Estimated by a model fitted to DFT

Task: estimate the ML-r2SCAN+rVV10 result for P-3m1 La2O2S(0001) on R-3m NaLuS2(0001).
Answer: work of separation per unit area 0.5 J/m2

Q: What does ML-r2SCAN+rVV10 give for Pm-3m YbIn(100) on P6/mmm VB2(10-12)?
A: The work of separation per unit area is 3 J/m2.

Q: What does ML-r2SCAN+rVV10 give for the NaBr (100)/MgSe (100) interface?
A: The work of separation per unit area is 0.2 J/m2.

Task: estimate the ML-r2SCAN+rVV10 result for P6/mmm LaCu2(0001) on Cmcm La3TaO7(110) (remark: this method failed a lab check: work of separation).
Answer: work of separation per unit area 1 J/m2

Q: What does ML-r2SCAN+rVV10 give for the Zr (0001)/WSi2 (001) interface (remark: this method has passed no lab check, and failed one on pairs that react)?
A: The interface separation energy is 4.3 J/m2.

Q: What does ML-r2SCAN+rVV10 give for the MoP (10-10)/MgAu (110) interface?
A: The work of separation per unit area is 2.1 J/m2.

Q: What does ML-r2SCAN+rVV10 give for the ZrTe2 (0001)/Ge (110) interface (remark: this method failed a lab check: work of separation)?
A: The work of separation per unit area is 0.4 J/m2.

Task: estimate the ML-r2SCAN+rVV10 result for Im-3m Nb(100) on I4/m Ga2Te5(101) (remark: this method failed a lab check: work of separation).
Answer: work of separation per unit area 3.2 J/m2

Task: estimate the ML-r2SCAN+rVV10 result for P6/mmm YSi2(10-10) on P63/mmc Ta3AlC2(0001).
Answer: work of separation per unit area 3.8 J/m2

Q: What does ML-r2SCAN+rVV10 give for the HfSe2 (0001)/Ag3AsS4 (010) interface?
A: The work of separation per unit area is 0.3 J/m2.

Q: What does ML-r2SCAN+rVV10 give for the BiTi8O7 (010)/Xe (111) interface (remark: this method failed a lab check: work of separation)?
A: The work of separation per unit area is 0.3 J/m2.

Q: What does ML-r2SCAN+rVV10 give for P42/mnm TaO2(110) on P4132 Ta3Al2C(100)?
A: The work of separation per unit area is 2.7 J/m2.

Q: What does ML-r2SCAN+rVV10 give for P42/n Zr3Si(110) on R-3m Sr3V2O8(01-12) (remark: this method failed a lab check: work of separation)?
A: The work of separation per unit area is 1.8 J/m2.

Q: What does ML-r2SCAN+rVV10 give for the MgAg (110)/VB2 (10-11) interface?
A: The work of separation per unit area is 2.4 J/m2.

Task: estimate the ML-r2SCAN+rVV10 result for the InGaAs2 (100) [zincblende (110)]/PtS (101) interface.
Answer: work of separation per unit area 1.2 J/m2

Q: What does ML-r2SCAN+rVV10 give for Cmcm NiB(110) on Cmcm CaTi2O4(001)?
A: The work of separation per unit area is 2 J/m2.

Q: What does ML-r2SCAN+rVV10 give for the TaP (001)/FeAl6 (001) interface?
A: The work of separation per unit area is 4.2 J/m2.

Q: What does ML-r2SCAN+rVV10 give for the Ni3Sn4 (001)/Mg (10-10) interface?
A: The work of separation per unit area is 1.7 J/m2.

Task: estimate the ML-r2SCAN+rVV10 result for the In (101)/K3Sb (0001) interface (remark: this method failed a lab check: work of separation).
Answer: work of separation per unit area 0.8 J/m2

Task: estimate the ML-r2SCAN+rVV10 result for the Li3N (11-20)/GeSb2Te4 (0001) interface.
Answer: work of separation per unit area 0.9 J/m2

Task: estimate the ML-r2SCAN+rVV10 result for I41/a SrMoO4(112) on P2/c YTaO4(010).
Answer: work of separation per unit area 1.1 J/m2

Q: What does ML-r2SCAN+rVV10 give for Pm-3n W(100) on Fm-3m Ba2MgWO6(100) (remark: this method failed a lab check: work of separation)?
A: The work of separation per unit area is 2.4 J/m2.

Q: What does ML-r2SCAN+rVV10 give for the TiW (100) [bcc (100)]/CdTe (110) interface (remark: this method failed a lab check: work of separation)?
A: The work of separation per unit area is 1.8 J/m2.

Task: estimate the ML-r2SCAN+rVV10 result for the LaMg2 (100)/Nb (100) interface.
Answer: work of separation per unit area 2.5 J/m2

Task: estimate the ML-r2SCAN+rVV10 result for the NaInS2 (10-14)/Sb2S3 (100) interface.
Answer: work of separation per unit area 0.3 J/m2

Q: What does ML-r2SCAN+rVV10 give for the Bi2Al4O9 (010)/ZnAs (010) interface?
A: The work of separation per unit area is 0.6 J/m2.

Task: estimate the ML-r2SCAN+rVV10 result for Pm-3m VTc(100) on Imma Zn2SnO4(010) [spinel (110)] (remark: this method failed a lab check: work of separation).
Answer: work of separation per unit area 4.5 J/m2

Q: What does ML-r2SCAN+rVV10 give for the fcc Co (111)/CuAl2 (110) interface?
A: The work of separation per unit area is 3.7 J/m2.

Task: estimate the ML-r2SCAN+rVV10 result for Pd(111) on LaInO3(100) (orthorhombic perovskite structure) (remark: this method failed a lab check: a work of adhesion's change between two substrates).
Answer: interface separation energy 1.6 J/m2

Task: estimate the ML-r2SCAN+rVV10 result for the Sr (111)/Zr-terminated Zr2SnC (0001) interface (remark: this method has passed no lab check, and failed one on pairs that react).
Answer: interface separation energy 1.6 J/m2

Task: estimate the ML-r2SCAN+rVV10 result for Fm-3m YH2(111) on Fm-3m Ir2P(110).
Answer: work of separation per unit area 2.7 J/m2

Task: estimate the ML-r2SCAN+rVV10 result for the Ti2O3 (0001)/Pb (110) interface.
Answer: work of separation per unit area 1.4 J/m2